Machine-learning estimates for real and hypothetical materials:

formula; space group; functional; K_0 [GPa]
Rb2Sc3Mo2N3O19; No. 1; ML-DFT (r2SCAN); 28.4
TiNbSi; P-62m; ML-DFT (r2SCAN); 173